The ML-estimated Young modulus of Ti0.88Ga0.12 is 139 gigapascals at ambient temperature.
BaFe1.87Co0.13As2: ML-estimated work function = 2.73 eV
Assume the ML-estimated thermal conductivity of K4Sb3I3F16 is 0.8 W/(m K).
For Cs4EuI6 [R-3c]: ML-estimated energy gap ≈ 2.83 eV
Using Y0.8Zr0.2PdBi? Its ML-estimated band gap is 0.19 electron volts.
Lab notebook, p. 12: Al3F5, ML-estimated elastic modulus E = 46.2 GPa
We study TmGa3C3 (P63/mmc, No. 194), whose ML-estimated band-gap energy is 0.68 eV.
As a reference point, Ba1.112Sr0.7H2.618Br (space group P-3m1) has an ML-estimated E_g of 3.3 electron-volts.
The room-temperature ML-estimated index of refraction of CuICl [P4/nmm, No. 129] comes to 2.66.
What's the ML-estimated formation enthalpy of CrO? It's -1.9 eV atom⁻¹.
In what follows, the ML-estimated unit-cell parameter c of Na2GaCl5 [P4/mmm, No. 123] is taken as 19.76 Å.
The room-temperature ML-estimated highest zone-center phonon frequency in TiCoNiMoO6 is 92.9 meV.